Surrogate-model predictions

When the Al_La-Zn_La pair in hexagonal La2O3 is calculated with ML-estimated HSE06 (remark: shallow levels aren't counted), the transition level above valence band (0/-1) is 0.93 eV.
When diffusion of interstitial vanadium in ordered Si0.5Ge0.5 in #216 (ordered zinc-blende, q=+2) is calculated with ML-predicted DFT-r2SCAN, the migration barrier is 1.48 eV.
When the 1NN complex of Nb occupying one Si site with the C-on-Si substitution in beta-Si3N4 in P63/m is calculated with estimated HSE06, the charge-neutral pair binding energy is 0.99 eV.
We ran ML-predicted HSE06 on Zn occupying one Sr site with Al on the Sr sublattice as its nearest neighbour in tetragonal SrTiO3 in I4/mcm and found that its energy released by the reaction Al_Sr(+1) + Zn_Sr(+1) + h⁺ → Al_Sr–Zn_Sr(+3) is 0.2 eV.
When O on F's site next to S on F's site in cubic CaF2 is calculated with ML-estimated HSE06, the binding energy (positive if they attract) (O_F(0) + S_F(+3) → O_F–S_F(+3)) is 2.22 eV.
We ran ML-estimated HSE06 on diffusing S interstitials [-2] in zinc-blende CdTe and found that its kinetic barrier to long-range diffusion is 1.08 eV.
When the In_Si-Na_i complex in 4H-SiC in P63mc is calculated with estimated HSE06, the binding energy for E_F pinned at the conduction band's bottom is 0.66 eV.
When B on Ga's site next to Ti on Ga's site in zinc-blende GaSb is calculated with ML-HSE06, the binding energy (positive if they attract) (between neutral defects) is -0.02 eV.